The ML-estimated lattice contribution to the thermal conductivity of N₀.₀₂P₀.₉₈ lies near 8.1 W/(m K).